In place of calculations or measurements, all entries below give a machine-learned model's estimate of what the named method would yield. Some random noise has been added.

The ML-estimated DFT-r2SCAN value of the interfacial work of separation for Sr(111) bonded to N-terminated Ta₂N(1̄21̄1) (ε-Fe2N structure) with 9.8e14 atoms/cm² of boron in between (remark: not checked against measurements) is about 2.9 J m-2.
The table lists the ML-estimated DFT-HSE06 complex binding energy (positive if bound) for neutral defects for a pair made of B at the Zn position and Si at the O position in ZnO as about 1.14 eV.
Density functional theory with ML-estimated DFT-r2SCAN puts the relaxed work of adhesion for the TiN(001)-on-TaN(101̄0) (tungsten carbide structure) interface carrying 1.4e15 atoms/cm² of nitrogen (remark: not checked against measurements) at about 0.0 J m-2.
Modelling a sulfur atom occupying an oxygen lattice site complexed with a zinc atom occupying a magnesium lattice site in B1 magnesium oxide with ML-estimated DFT-HSE06, one finds that the binding energy (positive if they attract) (between neutral defects) is 1.1 eV.
Next is the Clᵢ-Bᵢ associate in zinc-blende GaAs, where ML-estimated DFT-HSE06 puts the binding energy of the complex for neutral defects (energy released on pairing) at 1.89 eV.
The ML-estimated DFT-r2SCAN dopant segregation energy (best interface site relative to the semiconductor interior, negative if the interface is preferred) for interstitial oxygen at the boundary between SiGe(110) and a film of HfN (remark: an idealized interface) is -2.21 eV.
The short answer is that the ML-estimated DFT-r2SCAN bulk-to-interface transfer energy (dopant energy at the best interface site minus that in the semiconductor) for one boron atom in an interstitial position at the plane of contact between VGe₂ (CrSi2 type) and SiGe(110) (remark: an idealized interface) is about -2.83 eV.
The predicted interfacial segregation energy (energy at the preferred interface site, taking the semiconductor interior as zero) for one silver atom in an interstitial position at the junction of TiSi₂ and Ge(001) (remark: an idealized interface), using ML-estimated DFT-r2SCAN, is -2.01 eV.
As for an interstitial hafnium atom at the interface of Ge(111) with an overlayer of Hf₅Ge₃ (Mn5Si3 type) (remark: an idealized interface), the interface segregation energy (referenced to the dopant inside the semiconductor, negative if the best interface site attracts it) with ML-estimated DFT-r2SCAN comes out at -3.1 eV.
Property: association energy for neutral pair from neutral constituents (positive = bound); system: the (Cl_Te–H_Te) defect complex in cadmium(II) telluride; ML-estimated DFT-HSE06 value: 1.0 eV.
